Estimated by a model fitted to DFT

* zinc-blende GaAs (F-43m), nearest-neighbor pair of substitutional O on the As sublattice and Mo replacing a Ga atom: ML-estimated HSE06 (remark: shallow levels aren't counted) transition level above valence band (+2/+1) 0.31 eV
* monoclinic HfO2, interstitial Fe atom in the first coordination shell of an extra F atom between lattice sites: surrogate HSE06 (remark: shallow levels aren't counted) (+2/+1) level measured from the valence band maximum 2.05 eV
* wurtzite AlN, Ge_Al substitutional defect as a nearest neighbour of the Sn-on-Al substitution: surrogate HSE06 (remark: shallow levels aren't counted) ε(0/-2) − E_V 4.92 eV
* alpha-BeO, Ge on Be's site next to interstitial K: ML-estimated HSE06 (remark: shallow levels aren't counted) transition level above valence band (-2/-3) 9.15 eV
* hexagonal La2O3, complex of an As_La substitution and yttrium in place of one lanthanum atom: surrogate HSE06 (remark: shallow levels aren't counted) thermodynamic charge transition level (+2/0) from the valence band 2.62 eV
* sapphire (Al2O3), nearest-neighbor pair of an extra, interstitial Ni atom and C on the Al site: ML-estimated HSE06 (remark: shallow levels aren't counted) position of the +1/0 level above the VBM 4.69 eV
* silicon, Cl interstitial paired with a Ni_i interstitial: surrogate HSE06 (remark: shallow levels aren't counted) location of ε(+1/0) above the valence band edge 1.02 eV
* monoclinic Ga2O3, B on the Ga sublattice and Al on the Ga sublattice side by side: surrogate HSE06 (remark: shallow levels aren't counted) +1/0 level relative to the VBM 0.62 eV
* diamond-cubic Ge (Fd-3m), one Li atom in an interstitial position next to the As_Ge substitutional defect: ML-estimated HSE06 (remark: shallow levels aren't counted) +2/0 thermodynamic level (from VBM) 0.56 eV
* rutile SnO2 (P42/mnm), nearest-neighbour pair of Ca at a site normally held by Sn and Mg substituting for Sn: ML-predicted HSE06 (remark: shallow levels aren't counted) transition level above valence band (0/-1) 1.15 eV
* zinc-blende ZnSe, Cl on Se's site next to Sc on Zn's site: ML-estimated HSE06 (remark: shallow levels aren't counted) position of the +2/0 level above the VBM 2.2 eV
* α-quartz SiO2, complex of one Mg atom in place of a host Si atom and Y occupying one Si site at nearest-neighbour separation: ML-HSE06 (remark: shallow levels aren't counted) transition level above valence band (0/-1) 2.6 eV
* hexagonal GaN, substitutional In on the Ga site with an extra Cr atom between lattice sites as its nearest neighbour: ML-HSE06 (remark: shallow levels aren't counted) ε(+2/+1) referenced to the valence band edge 1.66 eV
* fluorite CaF2, La on Ca's site next to Ti on Ca's site: ML-estimated HSE06 (remark: shallow levels aren't counted) E(+2/+1) − E_VBM 5.96 eV
* bixbyite In2O3, complex of a missing In atom and the In vacancy: ML-HSE06 (remark: shallow levels aren't counted) ε(0/-1) above the valence band maximum 1.97 eV
* β-Si3N4, Ge substituting for Si next to a S_N substitution: surrogate HSE06 (remark: shallow levels aren't counted) ε(+1/-1) above the valence band maximum 3.58 eV
* C (Fd-3m), Pd in place of one C atom beside Al substituting for C: ML-estimated HSE06 (remark: shallow levels aren't counted) location of ε(-2/-3) above the valence band edge 5.05 eV
* zinc-blende InP (F-43m), Na_In-N_i complex: ML-predicted HSE06 (remark: shallow levels aren't counted) energy of the +1/0 transition above the valence band top 0.17 eV
* SiGe, ordered as zinc blende (the real alloy is random), B on Si's site next to Co on Si's site: ML-predicted HSE06 (remark: shallow levels aren't counted) position of the 0/-1 level above the VBM 0.25 eV
* cubic Y2O3, magnesium on the yttrium site paired with substitutional tantalum on the yttrium sublattice: estimated HSE06 (remark: shallow levels aren't counted) 0/-1 level relative to the VBM 5.12 eV
* HfZrO4 (Pc), single Ca atom replacing Hf and the Al_Hf substitutional defect side by side, an ordered alloy: surrogate HSE06 (remark: shallow levels aren't counted) thermodynamic charge transition level (0/-1) from the valence band 1.05 eV
* 3C-SiC (F-43m), extra, interstitial H atom beside a Cl_i interstitial: surrogate HSE06 (remark: shallow levels aren't counted) +2/0 thermodynamic level (from VBM) 1.07 eV
* crystalline InGaZnO4, with Ga and Zn ordered in rows, single Nb atom replacing Ga next to one As atom in place of a host Zn atom: surrogate HSE06 (remark: shallow levels aren't counted) E(+5/+3) − E_VBM 1.22 eV
* litharge-type SnO, Si in place of one O atom next to a Mn interstitial: ML-HSE06 (remark: shallow levels aren't counted) transition level above valence band (+2/+1) 0.42 eV